Neither calculated nor measured, every value below is a machine-learned model's estimate of what the named method would find. Some random noise has been added.

Next is a substitutional gallium atom at the plane of contact between PtGa2 and Si(111) (remark: an idealized interface), where estimated DFT (r2SCAN) puts the dopant segregation energy (best interface site relative to the semiconductor interior, negative if the interface is preferred) at -1.13 eV.
The energy of segregation (dopant at the optimal interface site minus dopant in the semiconductor) for hafnium at an interstitial site located at the Si(001)/Nb2O5 boundary (remark: an idealized interface; a learned potential made the glass), according to estimated DFT (r2SCAN), is about -3.97 eV.
As for the tin-on-Si substitution at the interface of Hf on Si(110) (remark: an idealized interface), the bulk-to-interface segregation energy with estimated DFT (r2SCAN) comes out at -1.0 eV.
Density functional theory with estimated DFT (r2SCAN) puts the energy of segregation (dopant at the optimal interface site minus dopant in the semiconductor) for one iron atom in an interstitial position where PdGe (MnP type) meets Si(111) (remark: an idealized interface) at -1.71 eV.
With exchange and correlation described by estimated DFT (r2SCAN), the solute segregation energy (energy with the dopant at its preferred interface site less that with it in the semiconductor) for the Mn_i defect at the interface between Pt3Sn (relaxed from COD 1523555) and Ge(110) (remark: an idealized interface) is -3.3 eV.
Evaluating the segregation energy (final minus initial energy as the dopant leaves the semiconductor interior for the best interface site) for an extra chlorine atom between lattice sites at the buried interface of CaSi (CrB type)-covered SiGe(001) (remark: an idealized interface) with estimated DFT (r2SCAN) gives -4.3 eV.
The estimated DFT (r2SCAN) data give the interface segregation energy (lowest-energy interface site minus semiconductor bulk site) for nitrogen at an interstitial site at the plane of contact between Be and Si(110) (remark: an idealized interface) as -2.6 eV.
Based on estimated DFT (r2SCAN), the best-site segregation energy for substitutional aluminum on the Si site at the boundary between Si(001) and a film of AuCu3 (remark: an idealized interface) is estimated at -1.04 eV.
